Calculated results with some random noise added

Calculations on Sb interstitial, q = -1 in YOF (rhombohedral) with approximate r2SCAN (remark: In r2SCAN the search met a form with two or more host atoms on other elements' sites, 1.8 eV under the path's top) yield a long-range migration barrier (within the (0 0 1) plane) of 2.1 eV.
Calculations on O-site C with an adjacent O vacancy carrying total charge 0 in Sc2O3 (bixbyite) with approximate r2SCAN yield a migration barrier (in all three dimensions) of 2.24 eV.
With approximate HSE06, we obtain for N substituting Se and migrating via a Se vacancy in charge state -1 in zinc-blende ZnSe an energy barrier for diffusion (excluding formation) (in all three dimensions) of 2.92 eV.
Calculations on S substituting O and migrating via a O vacancy in the +2 charge state in SiO2 (α-quartz) with approximate r2SCAN (remark: r2SCAN's barrier changed by +0.54 eV from the smaller supercell to the larger, so it may not be converged in the cell's size; The r2SCAN search in 72 sites also met a path whose top is at only about 2.7 eV; The lowest form's or the saddle's largest moves, in the smaller cell and then in HSE06, add up to over 0.8 Å, so HSE06's value is less sure) yield a rate-limiting migration barrier (in all three dimensions) of 3.78 eV.